Output of a DFT surrogate for real and hypothetical materials (not simulated directly):

ML-HSE06 hybrid DFT run on rhombohedral FrUF6 (space group No. 146) finished: electronic permittivity = 2.19
ML-r2SCANh run on orthorhombic Sr2B2O5 (space group No. 61) finished: electronic permittivity = 2.67